Estimated by a model fitted to DFT

[ML-predicted r2SCAN+rVV10] cubic TbHg(100)/orthorhombic Sr₂Sn(100) stack (remark: this method failed a lab check: work of separation): work of interfacial separation = 1.4 J/m²
[ML-predicted r2SCAN+rVV10] hexagonal Tc(101̄0)/orthorhombic YSi(111) stack: work of interfacial separation = 3.4 J/m²
[ML-predicted r2SCAN+rVV10] I4/mmm TiH2(101) on F-43m TbNiSb(110) (remark: this method failed a lab check: work of separation): work of interfacial separation = 1.8 J/m²
[ML-predicted r2SCAN+rVV10] Fd-3m LuRh2(110) on I-43d Bi4Si3O12(110) (remark: this method failed a lab check: work of separation): work of interfacial separation = 2.2 J/m²
[ML-predicted r2SCAN+rVV10] Ag(111) on BaF2(111) (fluorite structure) (remark: this method failed a lab check: a work of adhesion's change between two substrates): work of separation (WoS) = 0.4 J/m²
[ML-predicted r2SCAN+rVV10] perovskite Ti₃AlC(100)/orthorhombic Ru₂Si(001) stack: work of interfacial separation = 3.9 J/m²
[ML-predicted r2SCAN+rVV10] rock-salt TbAs(100)/fcc Al(111) stack: work of interfacial separation = 1.2 J/m²
[ML-predicted r2SCAN+rVV10] hexagonal Nb₄AlC₃(0001)/C15 NdPt₂(111) stack: work of interfacial separation = 3.8 J/m²